ML estimates for possibly hypothetical materials (not simulated directly):

Calculations on a rhombohedral Hf3Ga3TeAuSe13(11-20) slab (R3m) with ML-r²SCAN+rVV10 yield a surface energy σ of 0.48 J/m². With ML-r2SCAN meta-GGA, we obtain for an orthorhombic InTiY2Si2B3(023) slab (Cmcm) a surface energy σ of 1.43 J/m². With ML-DFT (PBEsol), we obtain for an orthorhombic ZnCuIr2Hf3Sb2(130) slab (Imm2) a surface energy σ of 1.79 J/m². Calculations on a (21-31)-oriented surface of rhombohedral copper platinum nitride (CuPt7N16) (R-3) with ML-r2SCAN meta-GGA yield a surface energy σ of 1.53 J/m². With ML-r²SCAN+rVV10, we obtain for an orthorhombic Bi2AuTe2Se2(001) slab (Pnma) a surface energy σ of 0.29 J/m². Calculations on a rhombohedral RhIrAg5Ni5Zr4(11-20) slab (R3m) with ML-r2SCAN meta-GGA yield a surface energy σ of 1.74 J/m². Calculations on a (010)-oriented surface of orthorhombic magnesium titanium oxide (Mg3Ti2O7) (Fmm2) with ML-r2SCAN meta-GGA yield a surface energy σ of 1.29 J/m². Calculations on a tetragonal Sc-Cr-Al compound ScCr2Al4(001) slab (I4/mmm) with ML-r2SCAN meta-GGA yield a surface energy σ of 1.70 J/m². With ML-r2SCAN meta-GGA, we obtain for a (110)-oriented surface of monoclinic strontium tantalum iridium oxide (Sr8TaIrO18) (P2_1/c) a surface energy σ of 0.79 J/m². Calculations on a (102)-oriented surface of monoclinic strontium chromium oxide (SrCr2O4) (P2_1/c) with ML-r2SCAN meta-GGA yield a surface energy σ of 1.33 J/m². With ML-r2SCAN meta-GGA, we obtain for a (10-11)-oriented surface of hexagonal tantalum tungsten silicide (TaWSi) (P-62m) a surface energy σ of 2.91 J/m². With ML-r2SCAN meta-GGA, we obtain for a cubic Sc8O6N(210) slab (Fm-3m) a surface energy σ of 1.40 J/m².